Crystal	Space group	Method	Result
Eu₂P₃O₁₀	Cm	ML-r2SCAN	magnetic polarization J 0.776 T
Sr2IrO4	P-62m	ML-r2SCAN	spin polarization at the Fermi level -97 %
C₁₉H₁₃ClN₂	P1̄	ML-r2SCAN	band gap E_g neglecting spin-orbit coupling (r2SCAN) 2.60 eV
FC₃NH₅Cl	P2₁/m	ML-r2SCAN+rVV10	energy separation between the two highest valence bands 0.003 eV
Ba₃V₂Ge₃Te₄	P6₃	ML-r2SCAN+rVV10 shifted to the HSE06 gap	c-axis refractive index at 589 nm 3.49
SrCoBi₅S₁₀	P2₁/c	ML-r2SCAN+U	gap to the next-higher conduction band in the same spin channel 0.01 eV
Ce₂Ni₃PtP₄	P4̄m2	ML-r2SCAN	elastic tensor component C44 82.1 GPa
AcSc5P6	P3	ML-r2SCAN	imaginary part of the dielectric constant due to interband transitions at 0.5 eV 1.98
NbSe	I41md	ML-r2SCAN	Debye temperature 399 K
Sc₂RhAl₃	P6₃/mmc	ML-r2SCAN	imaginary part of the dielectric constant due to interband transitions at 1.5 eV 28.8
NiMnSnSe₃	P2₁/m	ML-r2SCAN+rVV10	reflectance at 450 nm 40.0 %
K₃HF₂	Immm	ML-r2SCAN + spin-orbit coupling	conduction-band spin-splitting coefficient α 0.0000 eV Å